Estimates from a network trained on simulations for known or invented materials (not first-principles results):

RbBaP8Ir16 (P3_121); ML-DFT (r2SCAN); ΔEf -0.50 eV per atom